Rough figures, taken from calculations and perturbed at random.

With the approximate DFT (r2SCAN) functional, the ΔE_seg (GaN bulk → interface) for the In0.25Ga0.75N/GaN(0001) heterostructure with an interfacial N atom replaced by Bi (areal density 0.95 × 10¹⁴ cm⁻²) works out to about -1.0 eV.
In approximate hybrid DFT (HSE06), the ΔE_seg (Al0.25Ga0.75N bulk → interface) associated with boron substituted for aluminum or gallium at the interface between Al0.25Ga0.75N and the GaN(0001) substrate (areal density 2.85 × 10¹⁴ cm⁻²) is about 0.0 eV.
The approximate DFT (r2SCAN) functional places the ΔE_seg (bulk Ge → interface) for interstitial O at the GaAs/Ge(110) interface (areal density 1.46 × 10¹⁴ cm⁻²) at -0.2 eV.
Note that the approximate DFT (r2SCAN) ΔE_seg (GaAs bulk → interface) for the Al0.5Ga0.5As/GaAs(001) heterostructure with an interfacial As atom replaced by Sb (areal density 0.78 × 10¹⁴ cm⁻²) is 0.03 eV.
The approximate hybrid DFT (HSE06) result for the ΔE_seg (Si0.5Ge0.5 bulk → interface) of sulfur replacing germanium or silicon at the interface of Si0.5Ge0.5 grown on (001)-oriented germanium (areal density 1.55 × 10¹⁴ cm⁻²) (remark: the alloy is an ordered stand-in) is 0.03 eV.
Entry for Sn in place of Ge or Si at the interface of Ge on Si0.25Ge0.75(001) (1.59×10¹⁴ per cm²) (remark: the alloy is an ordered stand-in): approximate hybrid DFT (HSE06) ΔE_seg (Si0.25Ge0.75 bulk → interface) = about -0.04 eV.
We consider Zn in place of Ge or Si at the interface of Si on Si0.75Ge0.25(001) (0.83×10¹⁴ per cm²) (remark: the alloy is an ordered stand-in), for which the approximate DFT (r2SCAN) ΔE_seg (bulk Si → interface) is -0.26 eV.
If you need the ΔE_seg (bulk Si → interface) for phosphorus occupying Ge or Si lattice sites at the interface of germanium on (001)-oriented silicon (areal density 1.69 × 10¹⁴ cm⁻²), approximate hybrid DFT (HSE06) gives 0.00 eV.
Evaluating the ΔE_seg (InP bulk → interface) for S in place of As or P at the interface of In0.5Al0.5As on InP(001) (1.43×10¹⁴ per cm²) with approximate hybrid DFT (HSE06) gives 0.01 eV.
